Machine-learning estimates, not calculations

ML-estimated r²SCAN+rVV10 run on Fm-3m Ni(111) on P6/mmm YSi2(10-10) finished: ideal work of separation = 3.47 J m⁻²
ML-estimated r²SCAN+rVV10 run on cubic LaPt2 (111)/cubic RuAl (111) interface finished: ideal work of separation = 3.79 J m⁻²
ML-estimated r²SCAN+rVV10 run on P4132 Ta3Al2C(100) on I4/mcm Nb5Si3(100) finished: ideal work of separation = 4.26 J m⁻²
ML-estimated r²SCAN+rVV10 run on Pt3Sn (111)/YF3 (001) interface (remark: this method failed a lab check: a work of adhesion's change between two substrates) finished: ideal work of separation = 0.63 J m⁻²
ML-estimated r²SCAN+rVV10 run on tetragonal Hf2Si (211)/cubic V (110) interface finished: ideal work of separation = 4.27 J m⁻²
ML-estimated r²SCAN+rVV10 run on Fm-3m LiI(110) on Fm-3m SrCl2(110) finished: ideal work of separation = 0.35 J m⁻²
ML-estimated r²SCAN+rVV10 run on Hf (0001)/rutile-structured TiO2 (100) interface (remark: this method failed a lab check: a work of adhesion's change between two substrates) finished: ideal work of separation = 2.76 J m⁻²
ML-estimated r²SCAN+rVV10 run on hexagonal CrSb (10-10)/tetragonal SrZnF4 (101) interface (remark: this method failed a lab check: work of separation) finished: ideal work of separation = 0.85 J m⁻²
ML-estimated r²SCAN+rVV10 run on tetragonal CoSn2 (110)/cubic TbMg (111) interface finished: ideal work of separation = 3.04 J m⁻²
ML-estimated r²SCAN+rVV10 run on cubic LuIr2 (111)/cubic Ag2O (110) interface (remark: this method failed a lab check: work of separation) finished: ideal work of separation = 4.16 J m⁻²
ML-estimated r²SCAN+rVV10 run on F-43m ZnSe(100) on P21/m Bi2In4S9(100) finished: ideal work of separation = 0.35 J m⁻²
ML-estimated r²SCAN+rVV10 run on cubic ScPt3 (110)/tetragonal SnO2 (110) interface (remark: this method failed a lab check: work of separation) finished: ideal work of separation = 1.99 J m⁻²